Compound; Method; Remark; Density [g/cm³]
amorphous Fe41Y38Hf21 oxynitride with 15% N; ML-r2SCAN+rVV10; a learned potential made the glass; 6.29
amorphous Ta₁₈.₇Ga₅.₆Ge₅Zr₁.₉O₆₈.₈; ML-r2SCAN+rVV10; a learned potential made the glass; 6.52